Calculated results with some random noise added

Within approximate hybrid DFT (HSE06), a pair made of Ga on the As site and Se replacing As in zinc blende GaAs (F-43m) is found to have a binding energy (positive if they attract) (between neutral defects) of 1.31 eV.
Within approximate hybrid DFT (HSE06), a pair made of Y replacing Ge and H at an interstitial site in α-quartz GeO2 (P3121) is found to have a transition level above valence band (+1/0) of 1.46 eV.
Within approximate hybrid DFT (HSE06), a pair made of P replacing C and S replacing C in 4H-SiC (P63mc) is found to have a transition level above valence band (+3/+2) of 2.73 eV.
Within approximate hybrid DFT (HSE06), Hf on Al's site next to Si on Al's site in α-Al2O3 (R-3c) is found to have a binding energy (positive if they attract) (Hf_Al(+1) + Si_Al(-1) → Hf_Al–Si_Al(0)) of 3.07 eV.
Within approximate hybrid DFT (HSE06), a pair made of Al replacing Zr and Ti replacing Hf in ordered Hf0.5Zr0.5O2 (Pc) (long-range-ordered alloy) is found to have a binding energy (positive if they attract) (Al_Zr(-1) + Ti_Hf(0) → Al_Zr–Ti_Hf(-1)) of 0.42 eV.
Within approximate hybrid DFT (HSE06), a pair made of Al replacing Hf and Si replacing Hf in ferroelectric orthorhombic HfO2 (remark: the host may rearrange around Al_Hf–Si_Hf(+1); the host may rearrange around Al_Hf–Si_Hf(+2)) is found to have a transition level above valence band (+2/+1) of 1.12 eV.
Within approximate hybrid DFT (HSE06), a pair made of Ta replacing Zr and a missing O atom in monoclinic ZrO2 (P21/c) is found to have a transition level above valence band (+3/+2) of 3.51 eV.
Within approximate DFT (r2SCAN), Sb migration by the interstitial mechanism in Si (Fd-3m) (diamond-cubic, charge +1) (remark: In r2SCAN a form with the displaced host atom further from the guest, or the host further rearranged, lies up to 0.3 eV below the lowest compact form) is found to have a migration barrier (in all three dimensions) of 1.03 eV.